* Au3Hf electrode on a-HfO2, interfacial oxygen 2 nm⁻²: ML-DFT-r2SCAN (remark: a learned potential made the glass) unrelaxed work of separation 3.42 J m⁻²
* Sn3Ir electrode on a-ZrO2: ML-DFT-r2SCAN (remark: a learned potential made the glass) unrelaxed work of separation 0.41 J m⁻²
* Al3Pt on amorphous SiO2: ML-DFT-r2SCAN (remark: a learned potential made the glass) unrelaxed work of separation 0.90 J m⁻²
* Cu3Hf on amorphous Al2O3: ML-DFT-r2SCAN (remark: a learned potential made the glass) unrelaxed work of separation 1.75 J m⁻²
* Sb3W electrode on a-SiO2: ML-DFT-r2SCAN (remark: a learned potential made the glass) unrelaxed work of separation 0.04 J m⁻²
* V3Cr electrode on a-ZrO2, interfacial oxygen 7 nm⁻²: ML-DFT-r2SCAN (remark: a learned potential made the glass) unrelaxed work of separation 3.35 J m⁻²
* Co3Os electrode on a-SiO2: ML-DFT-r2SCAN (remark: a learned potential made the glass) unrelaxed work of separation 0.96 J m⁻²
* Tl3Cu electrode on a-ZrO2: ML-DFT-r2SCAN (remark: a learned potential made the glass) unrelaxed work of separation 0.28 J m⁻²
* crystalline Zr3TaN4 electrode on a-ZrO2: ML-DFT-r2SCAN (remark: a learned potential made the glass) unrelaxed work of separation 1.98 J m⁻²
* crystalline CuTc electrode on a-ZrO2, interfacial oxygen 4.5 nm⁻²: ML-DFT-r2SCAN (remark: a learned potential made the glass) unrelaxed work of separation 2.59 J m⁻²
* largely disordered Y3Mg electrode on a-Al2O3, interfacial oxygen 7 nm⁻²: ML-DFT-r2SCAN (remark: a learned potential made the glass) unrelaxed work of separation 3.07 J m⁻²
* largely disordered YIr electrode on a-ZrO2: ML-DFT-r2SCAN (remark: a learned potential made the glass) unrelaxed work of separation 4.54 J m⁻²